Estimates, from a fitted model

RT ML-estimated bulk modulus K of scandium digermanate: 149 gigapascals
In what follows, the ML-estimated polycrystalline bulk modulus of CrHo12 is taken as 41.8 GPa.
Typical ML-estimated bulk modulus of HOsS3: 14 GPa
Answer: the room-temperature ML-estimated polycrystalline bulk modulus of Hf5Fe6B8 is 219 GPa.
A: antimony monoiodide has an ML-estimated compression modulus of 13 GPa.
entry: Ga13N2 | ML-estimated bulk modulus | 69 GPa